All results below come from a machine-learned surrogate that estimates what the named method would give; none is a calculation or measurement. Some random noise has been added.

According to ML-estimated r2SCAN+rVV10, the relaxed work of separation (impurity left on the energetically preferred surface) for B-terminated ZrB2 (0001) covered first with 13.2 boron atoms per square nanometre and then with Sc (0001) (remark: this method has passed no lab check, and failed one on pairs that react) equals 4.7 J m⁻².
Question: For BaSO4 (100) covered first with a sheet density of 8.4e14 nitrogen atoms per cm² and then with Ru (0001) (remark: this method failed a lab check: a work of adhesion's change between two substrates), what is the relaxed interfacial work of separation in ML-estimated r2SCAN+rVV10? Answer: about 0.50 J m⁻².
The short answer is that the ML-estimated r2SCAN+rVV10 relaxed work of separation (cost per unit area of detaching the film, with the impurity on the more favourable face) for a film of Nb (110) on TiN (110) with 9.1 nitrogen atoms per square nanometre at the interface (remark: this method has passed no lab check, and failed one on pairs that react) is about 1.9 J m⁻².
In the ML-estimated r2SCAN+rVV10 description of Nb (110) on TiAl-terminated Ti3AlC (111) with fluorine at a dose of 1.3e15 cm^-2 between them (remark: this method has passed no lab check, and failed one on pairs that react), the work of separation is 1.07 J m⁻².
This section concerns the CuPd (110)/LaAlO3 (10-14) junction incorporating hydrogen impurities at 9.9e14 cm⁻² (remark: not checked against measurements), whose film-substrate work of separation (including relaxation, with the impurity remaining on the surface where it is more stable) in ML-estimated DFT-r2SCAN is 0.91 J m⁻².
We report the ML-estimated r2SCAN+rVV10 interfacial work of separation for Au (111) on LiTaO3 (10-10) with sulfur at 4.3 atoms per nm² between them (remark: this method failed a lab check: a work of adhesion's change between two substrates) as about 0.3 J m⁻².
Property: relaxed work of separation (impurity left on the energetically preferred surface); system: an interface holding nitrogen impurities at 7.7e14 cm⁻² between NiAl (110) and TiO2-terminated SrTiO3 (001) (remark: not checked against measurements); ML-estimated DFT-r2SCAN value: 1.5 J m⁻².
Evaluating the relaxed film-substrate work of separation for the Ag (111)/C49-structured TiSi2 (111) junction incorporating hydrogen at 0.86 monolayer coverage (remark: this method has passed no lab check, and failed one on pairs that react) with ML-estimated r2SCAN+rVV10 gives 1.0 J m⁻².
